At the ML-r2SCAN level, CaYCuSeS2 in C2/m shows a hole mass of 1.0 m_e.
According to ML-HSE06 on a learned potential's paths, Sr_{i} migration in strontium iron oxide (SrFe2O4) in P6_322 (ion charge: 2, path: the easiest) has a migration barrier of 0.8 eV.
According to ML-r2SCAN, Sc4NiPt2 intermetallic in Ama2 has a plasma frequency of 2.5 eV.
According to ML-r2SCANh, V2O3(SO4)2 in C2 has a static dielectric constant of 11.